Machine-learning estimates, not calculations

- MnIr (112) (P4/mmm)/Co (100) (Fm$\bar{3}$m): ML-estimated r²SCAN+rVV10 work of separation 4.29 J/m²
- Ni$_{3}$Ge (100) (Pm$\bar{3}$m)/ZrO$_{2}$ (110) (Fm$\bar{3}$m): ML-estimated r²SCAN+rVV10 (remark: this method failed a lab check: work of separation) work of separation 1.94 J/m²